crystal & symmetry & system & method & result \\
\hline
Y6Ga3B12Rh12W2 & P-4m2 & - & ML-r²SCAN & imaginary part of the interband dielectric function at 5 eV 9 \\
cesium vanadium sulfide Cs$_3$VS$_4$ & Pnma & - & ML-r²SCAN+rVV10 & 11 component of the elastic stiffness tensor in Voigt notation 31 GPa \\
Au$_2$GeBi$_2$ & P-1 & - & ML-r²SCAN & spectral reflectance R(λ) at 550 nm 67 % \\
rubidium cadmium oxide Rb$_2$Cd$_2$O$_3$ & P2$_1$/c & - & ML-r²SCAN & energy of the next conduction band above the lowest one 2.7 eV \\
CsCu3TiSe4 & P2 & neutral Cs vacancy & ML-r²SCAN & total magnetic moment change ΔM upon vacancy formation 0.48 μB \\
In$_4$SiS$_4$ & Cc & - & ML-r²SCAN+rVV10 & effective hole mass for density of states calculations 1.6 m₀ \\
Pb$_2$Bi(PO$_4$)(P$_2$O$_7$) & P2$_1$/c & - & ML-r²SCAN shifted to the HSE06 gap+SOC & estimated energy difference ΔE (absorption onset minus band gap) 0.04 eV \\
intermetallic ScMoZn & Pnma & - & ML-r²SCAN & imaginary part of the interband dielectric function at 0.75 eV 40 \\